Surrogate-model predictions for known or invented materials

We ran ML-r²SCAN+rVV10 on Bi₂Ge₂Rh₃ [C2/m] and found that its reflectance at a wavelength of 550 nm is 51.8 %.

We ran ML-r²SCAN on FeMg₃NiPt₂ [P4/mmm] and found that its reflectance at a wavelength of 550 nm is 63.7 %.

We ran ML-r²SCAN on La5Ru2Ir [I4/mcm] and found that its reflectance at a wavelength of 550 nm is 59.3 %.

We ran ML-r²SCAN on PrCo4P12 [Im-3] and found that its reflectance at a wavelength of 550 nm is 45.3 %.

When Ni5Ag5Ga2 [C2/m] is calculated with ML-r²SCAN, the reflectance at a wavelength of 550 nm is 57.3 %.

When Sc6SiS5 [C2/m] is calculated with ML-r²SCAN, the reflectance at a wavelength of 550 nm is 25.8 %.

We ran ML-r²SCAN on BNPdSr [P4/nmm] and found that its reflectance at a wavelength of 550 nm is 32.6 %.

We ran ML-r²SCAN on C₆Nb₂Sc₃Ta [C2/m] and found that its reflectance at a wavelength of 550 nm is 44.6 %.

We ran ML-r²SCAN on Ga₈In₉Mg₃MoNb [Immm] and found that its reflectance at a wavelength of 550 nm is 70.6 %.

We ran ML-r²SCAN on PdSnY₂ [Amm2] and found that its reflectance at a wavelength of 550 nm is 49.5 %.

When NbScZn₆ [P4/mmm] is calculated with ML-r²SCAN, the reflectance at a wavelength of 550 nm is 45.0 %.

We ran ML-r²SCAN on Ba2Sr2TlGe2Pt8 [P-6m2] and found that its reflectance at a wavelength of 550 nm is 49.5 %.

When Pd₄Sn₃Sr₂ [Cmce] is calculated with ML-r²SCAN, the reflectance at a wavelength of 550 nm is 55.4 %.

When RhNbAl [I4mm] is calculated with ML-r²SCAN, the reflectance at a wavelength of 550 nm is 54.6 %.

We ran ML-r²SCAN on ZrNi3Pt4 [I4/mmm] and found that its reflectance at a wavelength of 550 nm is 57.7 %.

When Hf₆P₂Pt [I4/mmm] is calculated with ML-r²SCAN, the reflectance at a wavelength of 550 nm is 53.7 %.

When Gd3InSi [Cmmm] is calculated with ML-r²SCAN, the reflectance at a wavelength of 550 nm is 47.5 %.

We ran ML-r²SCAN on Al₁₁Ca₃ [Immm] and found that its reflectance at a wavelength of 550 nm is 65.5 %.

When AgCaZn₄ [P6/mmm] is calculated with ML-r²SCAN, the reflectance at a wavelength of 550 nm is 73.4 %.

When Ir₃NiP₆Rh₂Sc₃ [I4̄m2] is calculated with ML-r²SCAN, the reflectance at a wavelength of 550 nm is 47.6 %.

We ran ML-r²SCAN on AgCu₇Ni₁₆Y₁₆ [C2/c] and found that its reflectance at a wavelength of 550 nm is 55.7 %.

We ran ML-r²SCAN+rVV10 on CoLa₂Te₃ [Immm] and found that its reflectance at a wavelength of 550 nm is 31.2 %.

We ran ML-r²SCAN on Y2LaLi [P4/mmm] and found that its reflectance at a wavelength of 550 nm is 60.3 %.

When Co₃Ti₄Zn [P4/mmm] is calculated with ML-r²SCAN, the reflectance at a wavelength of 550 nm is 49.5 %.

We ran ML-r²SCAN on Gd₄HfSi [P4/mmm] and found that its reflectance at a wavelength of 550 nm is 48.8 %.

We ran ML-r²SCAN on Nb4GaC2 [P63/mmc] and found that its reflectance at a wavelength of 550 nm is 53.0 %.

When AgSiSr₃ [Pmmn] is calculated with ML-r²SCAN, the reflectance at a wavelength of 550 nm is 46.6 %.

When AgNi₂Sc₂ [C2/c] is calculated with ML-r²SCAN, the reflectance at a wavelength of 550 nm is 54.3 %.

When BiCo₄Ir₂La₈Zn₈ [P3̄m1] is calculated with ML-r²SCAN, the reflectance at a wavelength of 550 nm is 55.1 %.

When AuCd₃₉Cs₂ [Fm3̄c] is calculated with ML-r²SCAN, the reflectance at a wavelength of 550 nm is 76.8 %.

When Sc18In15Ga2Rh [R3] is calculated with ML-r²SCAN, the reflectance at a wavelength of 550 nm is 51.8 %.

We ran ML-r²SCAN+U on Mn₄NbO₁₂Zn₃ [P3̄1m] and found that its reflectance at a wavelength of 550 nm is 16.8 %.